Approximate values: calculated results with some random noise added.

When an Al$_{0.5}$Ga$_{0.5}$P/GaP heterostructure, pseudomorphic on GaP(001) is treated with approximate HSE06 + SOC, the barrier height for electrons going from Al$_{0.5}$Ga$_{0.5}$P to GaP is 0.29 eV.
The approximate HSE06 + SOC barrier height for electrons going from Zn$_{0.375}$Mg$_{0.625}$S$_{0.8125}$Te$_{0.1875}$ to ZnSe$_{0.9375}$Te$_{0.0625}$ for a Zn$_{0.375}$Mg$_{0.625}$S$_{0.8125}$Te$_{0.1875}$/ZnSe$_{0.9375}$Te$_{0.0625}$ heterostructure, pseudomorphic on GaAs(001) is -0.12 eV.
We report the approximate HSE06 + SOC barrier height for electrons going from MgS$_{0.5}$Se$_{0.5}$ to Zn$_{0.75}$Mg$_{0.25}$Se for a MgS$_{0.5}$Se$_{0.5}$/Zn$_{0.75}$Mg$_{0.25}$Se heterostructure, pseudomorphic on InP(001) as about -0.57 eV.
Note on Si0.25Ge0.75/Si0.75Ge0.25 on Si0.25Ge0.75(110): barrier height for electrons going from Si$_{0.25}$Ge$_{0.75}$ to Si$_{0.75}$Ge$_{0.25}$ with approximate HSE06 + SOC is about -0.35 eV.
We consider a GaN/In$_{0.1875}$Al$_{0.8125}$N heterostructure, pseudomorphic on In$_{0.1875}$Al$_{0.8125}$N(0001), for which the approximate HSE06 + SOC barrier height for electrons going from GaN to In$_{0.1875}$Al$_{0.8125}$N is 0.4 eV.
Question: For a β-Al$_{0.5}$Ga$_{1.5}$O$_{3}$/β-Al$_{0.75}$In$_{0.25}$GaO$_{3}$ heterostructure, pseudomorphic on β-Ga$_{2}$O$_{3}$(001), what is the barrier height for electrons going from β-Al$_{0.5}$Ga$_{1.5}$O$_{3}$ to β-Al$_{0.75}$In$_{0.25}$GaO$_{3}$ in approximate dielectric-dependent hybrid + SOC? Answer: about 0.3 eV.
With approximate HSE06 + SOC, the barrier height for electrons going from Al$_{0.8125}$Ga$_{0.1875}$N to Al$_{0.5}$Ga$_{0.5}$N for Al0.8125Ga0.1875N/Al0.5Ga0.5N on AlN(0001) is -0.55 eV.
In the case of a MgS$_{0.375}$Se$_{0.625}$/Zn$_{0.6875}$Mg$_{0.3125}$Se heterostructure, pseudomorphic on Hg$_{0.375}$Mg$_{0.625}$S(001), the barrier height for electrons going from MgS$_{0.375}$Se$_{0.625}$ to Zn$_{0.6875}$Mg$_{0.3125}$Se from approximate HSE06 + SOC is -0.6 eV.
Going by approximate HSE06 + SOC, the barrier height for electrons going from Zn$_{0.5}$Mg$_{0.5}$S$_{0.625}$Se$_{0.375}$ to Zn$_{0.75}$Cd$_{0.25}$S$_{0.375}$Se$_{0.625}$ for Zn0.5Mg0.5S0.625Se0.375/Zn0.75Cd0.25S0.375Se0.625 on GaAs(001) should be -0.66 eV.
The table lists the approximate HSE06 + SOC barrier height for electrons going from Hg$_{0.3125}$Zn$_{0.6875}$S$_{0.1875}$Se$_{0.8125}$ to Zn$_{0.375}$Cd$_{0.625}$S for a Hg$_{0.3125}$Zn$_{0.6875}$S$_{0.1875}$Se$_{0.8125}$/Zn$_{0.375}$Cd$_{0.625}$S heterostructure, pseudomorphic on GaAs(001) as about 0.18 eV.
As for an AlP/Al$_{0.6875}$Ga$_{0.3125}$P heterostructure, pseudomorphic on GaAs(001), the barrier height for electrons going from AlP to Al$_{0.6875}$Ga$_{0.3125}$P with approximate HSE06 + SOC comes out at 0.09 eV.
